A fitted model's guesses for possibly hypothetical materials (not simulated directly):

Task: estimate the ML-DFT (r2SCAN) result for YTl3 (Pm-3m).
Answer: resistivity times mean free path 11 ×10⁻¹⁶ Ω m²

Q: What does ML-DFT (r2SCAN) give for Au6Ir4Sn2GaZn3 (No. 6)?
A: The resistivity times mean free path is 16 ×10⁻¹⁶ Ω m².

Q: What does ML-DFT (r2SCAN) give for the Sr-Mg-Sn compound Sr3Mg3Sn8 (No. 71)?
A: The resistivity times mean free path is 24 ×10⁻¹⁶ Ω m².

Task: estimate the ML-DFT (r2SCAN) result for spinel Ni3O4.
Answer: resistivity times mean free path 22 ×10⁻¹⁶ Ω m²

Task: estimate the ML-DFT (r2SCAN) result for magnesium cobalt iridium germanide (Mg2CoIrGe2) (No. 72).
Answer: resistivity times mean free path 22 ×10⁻¹⁶ Ω m²

Q: What does ML-r²SCAN+rVV10 give for U10C4Br15 (No. 2)?
A: The resistivity times mean free path is 237 ×10⁻¹⁶ Ω m².

Q: What does ML-DFT (r2SCAN) give for the Y-Zn compound Y5Zn (No. 12)?
A: The resistivity times mean free path is 28 ×10⁻¹⁶ Ω m².

Task: estimate the ML-DFT (r2SCAN) result for CuZn5Zr2Mg2Si28 (No. 65).
Answer: resistivity times mean free path 41 ×10⁻¹⁶ Ω m²